# Machine-learning estimates for real and hypothetical materials (not calculations)

## amorphous Ti76Hf18Ca6
ML-r2SCAN meta-GGA results
remark: a learned potential made the glass
formation energy per atom (E_form): 0.16 eV/atom

## Ga₂SiN₃ (P3̄m1, trigonal), (0001) facet
ML-r2SCAN meta-GGA results
γ_surf: 0.26 J m⁻²

## Sn₅La (P6/mmm, hexagonal), (112̄2) facet
ML-r2SCAN meta-GGA results
electron work function: 3.90 eV

## Mg (Pm3̄n, cubic), isolated Ti impurity
ML-r2SCAN meta-GGA results
solution energy relative to the elemental solute: 0.82 eV

## InAlAs₂(110)–vanadium tetraphosphide interface
ML-r2SCAN with HSE06 band edges results
remark: this method failed a lab check
φ_Bn: 0.57 eV

## Ba2AgF6 (Cmce)
ML-HSE06 hybrid DFT results
predicted VBM–CBM gap: 2.84 eV

## NpSr₂NaO₆ (P2₁/c, monoclinic), (011) facet, from the bulk band edges
ML-HSE06 hybrid DFT results
ionization potential (IP): 5.32 eV

## DyCsS₂ (R3̄m, rhombohedral), 300 K
ML-r2SCAN+rVV10 results
isotopically pure lattice thermal conductivity: 4.0 W m-1 K-1

## Sb₂Te(0001)/Ru₂Si(001) interface
ML-r2SCAN+rVV10 results
remark: this method failed a lab check
work of separation: 1.81 J m⁻²

## Sr₄P₂O(001) on a copper indium sulfide (110) substrate, lattice match 2
ML-r2SCAN+rVV10 with HSE06 band edges results
VBO (film relative to the substrate): 0.18 eV

## monolayer SnSe2 on NbS2
ML-r2SCAN+rVV10 with HSE06 band edges results
remark: this method failed a lab check
φ_Bn: 0.98 eV

## amorphous SiO₂/HfO₂ stack with an oxide layer whose cations are 50% lanthanum and 50% sodium at a combined areal density of 3.6×10¹⁴ cm⁻²
ML-r2SCAN meta-GGA results
remark: a learned potential made the glass; this method failed a lab check; the HfO2 is largely crystalline
change in threshold voltage: -1.200 V

## Y₃Li₃TeSe₈ (R3̄m, rhombohedral)
ML-r2SCAN meta-GGA results
electron effective mass: 0.43 m0

## interface of β-(Al₀.₇₅In₀.₂₅)₂O₃ with β-(Al₀.₆₂₅Ga₀.₃₇₅)₂O₃, coherently strained to (010)-oriented β-Al₀.₂₅Ga₁.₇₅O₃
an ML model of a dielectric-dependent hybrid+SOC results
remark: this method failed a lab check
CBO (second layer relative to the first layer): 0.53 eV

## orthorhombic AlHoO₃
ML-r2SCAN meta-GGA results
average LTC at 300 K excluding isotope scattering, from r2SCAN Boltzmann transport calculations: 11.1 W m-1 K-1

## Lu2Co2C3 (I41md)
ML-HSE06 hybrid DFT results
predicted VBM–CBM gap: 0.00 eV

## LiNaSiO₃·3H₂O (P31c, trigonal)
ML-HSE06 hybrid DFT results
high-frequency dielectric constant ε_∞: 2.21

## bilayer TaReTe₄
ML-r2SCAN+rVV10 results
remark: this method failed a lab check
work of separation: 0.347 J m⁻²

## Au₄Pt₂₈Ni₆La (Immm, orthorhombic)
ML-r2SCAN meta-GGA results
heat of formation: -0.13 eV/atom

## Ag₆SiO₈W (I4₁/amd, tetragonal), (321) facet
ML-r2SCAN meta-GGA results
ionization potential (IP): 5.76 eV

## GaBe₂AgS₄ (I4̄, tetragonal), temperature: 300
ML-r2SCAN meta-GGA results
average LTC at 300 K excluding isotope scattering, from r2SCAN Boltzmann transport calculations: 6.7 W m-1 K-1

## Sn₈C₃O₂ (R3̄m, rhombohedral), (011̄5) facet
ML-r2SCAN meta-GGA results
γ_surf: 0.48 J m⁻²

## Zn₂SiO₄ (I4̄2d, tetragonal), Al_Zn center
ML-HSE06 hybrid DFT results
remark: further charges may be stable
trap level E_t − E_v (1+/0): 4.78 eV

## crystalline Ti3Mg on amorphous HfSiO4 with 7 O/nm² between them
ML-r2SCAN meta-GGA results
remark: a learned potential made the glass; this method failed a lab check
effective metal work function: 3.81 eV